ML-r2SCAN predicts that sodium hafnate(131) (C2/c, #15) has an ionization energy of 5.0 eV. ML-HSE06 predicts that alpha-lanthanum metaborate has an electronic permittivity of 3.0. an ML model of a learned potential predicts that a-Si-Mg-O (cation ratio Si:Mg = 82:18) has a density of 2.3 g/cm³. ML-r2SCAN with HSE06's shift gives a-Se-Te-Sb (40 at.% Te and 6 at.% Sb, balance Se) (remark: a learned potential made the glass; this method failed a lab check) an estimated Tauc gap of 0.7 eV. ML-r2SCAN predicts that Sr$_{4}$In$_{5}$ (P6$_{3}$/mmc, #194) has a mean linear thermal expansion at 300 K of 19 ppm/K. ML-r2SCAN+rVV10 with HSE06 band edges gives the Fe$_{3}$Al(110)/Ag$_{2}$BaGeS$_{4}$(001) contact, coincidence cell 2 (remark: this method failed a lab check) an electron barrier of 0.9 eV. ML-r2SCAN predicts that LiCuCO$_{3}$(010) (Ibca, #73) has an ionization energy of 4.7 eV. ML-r2SCAN predicts that MgPd$_{2}$Au$_{5}$ (Pbam, #55) has a formation energy of -0.3 eV per atom.